Within ML-HSE06 with spin-orbit coupling where it matters, averaged at 300 K, over all directions, MgGa2SiAg2SeS6 [P-1] is found to have a mean hole mass in HSE06 of 1.89 mₑ.
NaSr2CaSbO5 [P3m1] was studied in ML-r2SCAN+rVV10, where its hole mass equals 2.58 m_e.
GdAlF6 [R-3] was studied in ML-r2SCAN+U, where its hole mass equals 10.4 m_e.
Lu4Hf3O12 [R-3] was studied in ML-r2SCAN, where its hole mass equals 3.6 m_e.
K3Sr(CO3)(PO4) [Pm] was studied in ML-r2SCAN, where its hole mass equals 10.2 m_e.
Within ML-r2SCAN, Mg2Be2TeSeO10 [P-1] is found to have a hole mass of 6.1 m_e.
MgGa2SnAs2P2 [Fm-3] was studied in ML-r2SCAN, where its hole mass equals 0.43 m_e.
Cs3Rb3Br4O [Pbcn] was studied in ML-r2SCAN+rVV10, where its hole mass equals 11.2 m_e.